Learned estimates of DFT results for known or invented materials (not first-principles results):

[ML-r2SCAN meta-GGA] CoAu3Zn4 (P4/mmm): resistivity times mean free path along worst axis = 18.8 ×10⁻¹⁶ Ω m²